Values estimated by a neural network for materials that may not exist (not simulated directly)

Calculations on AgMg(110) on ScB2(10−11) (aluminium diboride structure) with ML-r²SCAN+rVV10 (remark: this method failed a lab check) yield a work of separation of 2.03 J/m².

Calculations on the Nb4N5–GaN (000-1) interface with ML-DFT-r2SCAN yield an interface energy of 1.00 J/m².

With ML-DFT-r2SCAN, we obtain for largely disordered RhY on amorphous HfO2 (remark: a learned potential made the glass) a unrelaxed work of separation of 3.93 J/m².

With ML-DFT-r2SCAN, we obtain for the (001) surface plane of HgMg5O6 (C2/m) an ionization energy of 5.04 eV.

Calculations on La23GdO32Cl8 (P4mm) with ML-DFT-HSE06 yield an estimated band gap of 4.47 eV.

Calculations on Zr3In2Cl2 (P-3m1) with ML-DFT-PBEsol yield a bulk modulus of 51.0 GPa.

Calculations on NpCuPO (P4/nmm) with ML-DFT-r2SCAN yield a phonon-limited resistivity at 300 K of 80 μΩ cm.

Calculations on Ca3Ag3SI3O2 (Pmc21) with ML-r²SCAN+rVV10 yield a hole mass of 1.19 m_e.